ML estimates for known or invented materials

With ML-r2SCAN with hybrid band edges, we obtain for amorphous Sc2Sn2O7 on SiGe (remark: a learned potential made the glass; this method failed a lab check) a conduction band offset (CBO, Sc$_{2}$Sn$_{2}$O$_{7}$ relative to SiGe) of 0.24 eV. Calculations on an YGa$_{2}$(0001) (P6/mmm)/La$_{2}$Zr$_{2}$O$_{7}$(110) (Fd$\bar{3}$m) junction with ML-r2SCAN+rVV10 (remark: this method failed a lab check) yield a work of separation of 1.22 J/m^2.